Read every value below as a machine-learned estimate of what the stated method would give, not as a calculation or measurement. Some random noise has been added.

The ML-estimated r2SCAN+rVV10 result for the relaxed interfacial work of separation of Nb(110) bonded to GaN(10-10) (wurtzite structure) with 2.3e14 atoms/cm² of Cl in between (remark: this method failed its lab check) is about 1.5 J/m².
The ML-estimated r2SCAN functional places the relaxed film-substrate work of separation for a film of Ni(111) on monoclinic tungsten trioxide-type WO3(010) with 12.6 S atoms per square nanometre at the interface (remark: not checked against measurements) at 0.0 J/m2.
The ML-estimated r2SCAN relaxed separation energy per unit area for the Pd(001)-on-CaO(001) (rock salt structure) interface carrying 7.0e14 atoms/cm² of B (remark: not checked against measurements) is 1.5 J/m2.
Evaluating the relaxed separation energy per unit area for the Sn(100)/ZnO(10-10) (wurtzite structure) interface after the addition of an amount of F equivalent to 1/2 ML (remark: this method failed a lab check: a work of adhesion's change between two substrates) with ML-estimated r2SCAN+rVV10 gives 1.2 J/m2.
Our ML-estimated r2SCAN estimate of the relaxed film-substrate work of separation for an overlayer of Sn(100) on W-ended tungsten carbide-type WC(0001) with an amount of Mg equivalent to 1.00 ML at the buried interface (remark: not checked against measurements) is about 1.7 J/m2.
ML-estimated r2SCAN relaxed adhesion energy (work per area to split the interface, minimized over which surface keeps the impurity) for the TiN(001)/Ti-ended Ti3SiC2(0001) (312 MAX structure) junction incorporating 9.2 P atoms per square nanometre (remark: not checked against measurements): 0.9 J/m2.
For a system consisting of CuAu(101) in contact with tetragonal zirconia-type ZrO2(001) across an interface containing S at an areal density of 6.2 nm^-2 (remark: not checked against measurements), the ML-estimated r2SCAN work of separation (relaxed, with the impurity staying on whichever surface gives the lower energy) is 0.1 J/m².
Evaluating the separation energy per unit area (after relaxation, impurity kept on the side that minimizes the energy) for the Mo(110)/Co2Si-type Ni2Si(100) interface after the addition of N at a dose of 9.0e14 cm^-2 (remark: this method has passed no lab check, and failed one on pairs that react) with ML-estimated r2SCAN+rVV10 gives about 2.4 J/m².
[ML-estimated r2SCAN+rVV10] The impurity-modified work of separation for RuAl(110) on fluorite-type CaF2(110) with an amount of C equivalent to 0.67 ML where the two meet (remark: this method failed a lab check: a work of adhesion's change between two substrates) is about 0.55 J/m².
In ML-estimated r2SCAN, the relaxed work of separation (impurity left on the energetically preferred surface) associated with a film of Nb(110) on rock salt-type LiF(110) with 2/3 ML of N at the interface (remark: not checked against measurements) is 1.5 J/m2.
Question: For rutile-type TiO2(100) covered first with 0.17 ML of Cr and then with Cr(110) (remark: not checked against measurements), what is the separation energy per unit area (after relaxation, impurity kept on the side that minimizes the energy) in ML-estimated r2SCAN? Answer: 1.35 J/m².
The ML-estimated r2SCAN relaxed separation work (lower of the values for leaving the impurity on the film or on the substrate) for the Mo(110)/LaOCl(001) (matlockite structure) boundary decorated with 1/2 ML of Cl (remark: not checked against measurements) is 0.08 J/m2.
What does ML-estimated r2SCAN+rVV10 give for the work of separation (relaxed separated slabs minus the joined interface, per unit area, with the impurity on its preferred side) of an interface holding an amount of Cl equivalent to 0.73 ML between Al(001) and Al-ended aluminium diboride-type AlB2(0001) (remark: this method has passed no lab check, and failed one on pairs that react)? 0.51 J/m².
We consider the Ga(010)/molybdenum disilicide-type WSi2(101) junction incorporating 9.9e14 atoms/cm² of H (remark: not checked against measurements), for which the ML-estimated r2SCAN relaxed interfacial work of separation is 1.2 J/m².
ML-estimated r2SCAN+rVV10 | the Ru(0001)-on-SrF2(110) (fluorite structure) interface carrying 0.27 ML of N (remark: this method failed a lab check: a work of adhesion's change between two substrates) | work of separation (relaxed, with the impurity staying on whichever surface gives the lower energy) | about 0.5 J/m²
Result for Cr(110) in contact with Si2N2O(010) (sinoite structure) across an interface containing O at 8.1 atoms per nm² (remark: this method failed its lab check), ML-estimated r2SCAN+rVV10 level, work of separation: 1.7 J/m2.
